Calculated results with some random noise added

4H-SiC, nearest-neighbor pair of a V_C vacancy and a S_C substitution | approximate HSE06 (remark: S_C–v_C(+4) may not be converged) | +4/+3 level, VBM-referenced: 0.27 eV